Predictions of a model fitted to DFT for materials that may not exist:

## junction between β-Al0.75In0.5Ga0.75O3 and β-AlGaO3, strained to β-Ga2O3 (−201)
an ML model of a dielectric-dependent hybrid with spin–orbit coupling results
remark: this method failed a lab check
valence band offset ΔEv (positive if lower in β-AlGaO3): 0.5 eV

## junction between BiGaO3 and PbSnO3, strained to LaScO3 (001)
an ML model of a dielectric-dependent hybrid with spin–orbit coupling results
remark: this method failed a lab check
valence band offset ΔEv (positive if lower in PbSnO3): 0.3 eV

## junction between AgNbO3 and BiAlxSc1−xO3 (x = 0.25), strained to Ca0.5Pb0.5HfO3 (001)
an ML model of a dielectric-dependent hybrid with spin–orbit coupling results
remark: this method failed a lab check
valence band offset ΔEv (positive if lower in BiAl0.25Sc0.75O3): 0.0 eV

## junction between LaScO3 and PbHfxTi1−xO3 (x = 0.5), strained to Ba0.5Pb0.5SnO3 (001)
an ML model of a dielectric-dependent hybrid with spin–orbit coupling results
remark: this method failed a lab check
valence band offset ΔEv (positive if lower in PbHf0.5Ti0.5O3): -0.9 eV

## junction between β-AlInxGa1−xO3 (x = 0.5) and β-(AlxGa1−x)2O3 (x = 0.75), strained to β-In0.25Ga1.75O3 (001)
an ML model of a dielectric-dependent hybrid with spin–orbit coupling results
remark: this method failed a lab check
valence band offset ΔEv (positive if lower in β-Al1.5Ga0.5O3): 0.3 eV

## junction between KNbO3 and KTaxNb1−xO3 (x = 0.75), strained to NdScO3 (001)
an ML model of a dielectric-dependent hybrid with spin–orbit coupling results
remark: this method failed a lab check
valence band offset ΔEv (positive if lower in KTa0.75Nb0.25O3): 0.2 eV

## junction between β-Al0.25In0.5Ga1.25O3 and β-AlGaO3, strained to β-Al0.25Ga1.75O3 (010)
an ML model of a dielectric-dependent hybrid with spin–orbit coupling results
remark: this method failed a lab check
valence band offset ΔEv (positive if lower in β-AlGaO3): 0.2 eV

## junction between CaZrO3 and LaAlxIn1−xO3 (x = 0.25), strained to CaZr0.75Ti0.25O3 (001)
an ML model of a dielectric-dependent hybrid with spin–orbit coupling results
remark: this method failed a lab check
valence band offset ΔEv (positive if lower in LaAl0.25In0.75O3): -0.7 eV